ML-HSE gives Ag4HfF10 (No. 87) an estimated bandgap of 0.00 eV.